Machine-learning estimates for possibly hypothetical materials (not first-principles results)

crystal	symmetry	case	theory	percentage of the inverse lifetime of heat-carrying phonons due to four-phonon collisions
BiSc₃O₆	R3̄	at 300 K	ML-r²SCAN	8.3
ZnRb₆S₄	P2₁2₁2₁	at 300 K	ML-r2SCAN+rVV10	8.9
AlMgF₅	P2₁/c	at 300 K	ML-r²SCAN	12.6
Ga₅P₃Te₂S	Pmm2	at 300 K	ML-r²SCAN	11.4
Zn₃TiNa₄S₆F₁₀	Imm2	at 300 K	ML-r²SCAN	21.0
WOF₄	I4	at 300 K	ML-r2SCAN+rVV10	25.6
CrBe₃S₄	P4̄3m	at 300 K	ML-r²SCAN	5.38
Sc₄N₃H₃	Imma	at 300 K	ML-r²SCAN	4.72
TeMoSCl8O	I4	at 300 K	ML-r2SCAN+rVV10	21.7
Hf₅Ba₆S₁₆	I4/mmm	at 300 K	ML-r2SCAN+rVV10	15.3
Tm₂Ge₂O₇	Cmce	at 300 K	ML-r²SCAN	8.1
Tm2Mg6Be8Te17	Pca21	at 300 K	ML-r²SCAN	9.8
AgKS	Pnma	at 300 K	ML-r2SCAN+rVV10	18.2
Bi₄Y₃SmO₁₂	Pm	at 300 K	ML-r²SCAN	16.7
V₈In₇FeO₂₈	P1	at 300 K	ML-r2SCAN+U	8.3
CdEuSbF	P4/nmm	at 300 K	ML-r²SCAN	11.5
LuAcO₃	Pnma	at 300 K	ML-r²SCAN	18.8
SrPb2V2O8	I41cd	at 300 K	ML-r2SCAN+U	21.0
TeLa₂RuO₆	P2₁/c	at 300 K	ML-r²SCAN	6.7
AlSc₂LuO₆	Pnma	at 300 K	ML-r2SCAN+U	6.5
ScMg₂Sb₄AsS₁₁	Cc	at 300 K	ML-r2SCAN+rVV10	10.2
MgMnSeS	P3m1	at 300 K	ML-r²SCAN	18.7
VNiO₃	Cmcm	at 300 K	ML-r²SCAN	12.5
Sr₂NiB₂O₆	C2	at 300 K	ML-r2SCAN+U	12.2
FePbF6	P-1	at 300 K	ML-r2SCAN+U	13.8
Nb₃KB₂S₂O₈	Immm	at 300 K	ML-r²SCAN	15.2
RbH₂PO₄	P2₁/m	at 300 K	ML-r²SCAN	28.2
Y₃LaS₆	P2₁/m	at 300 K	ML-r²SCAN	3.91
Bi₂SmO₄Br	P4/mmm	at 300 K	ML-r²SCAN	11.2
BSe2	P1	at 300 K	ML-r2SCAN+rVV10	13.2
BaMo₂O₁₂As₂	P2₁/c	at 300 K	ML-r²SCAN	13.3
Ag₃Cr₃Mg₂Sr₃Se₁₁	P1̄	at 300 K	ML-r²SCAN	16.6